Neural-network predictions for materials that may not exist

We ran ML-r2SCAN on orthorhombic Sc6AgAl5 [No. 65] and found that its unscreened plasma energy of free electrons is 2.86 eV.
We ran ML-r²SCAN shifted to the HSE06 gap on tetragonal MgZnSi2As4 [No. 82] and found that its refractive index at 589 nm (across c) is 3.59.
We ran ML-r²SCAN+rVV10 shifted to the HSE06 gap on C6H3RbN2O4 [Cc] and found that its predicted onset above band gap is 0.051 eV.
When orthorhombic Sr2LaCu2GaO7 [No. 46] is calculated with ML-r2SCAN, the transverse sound speed is 3.22 km/s.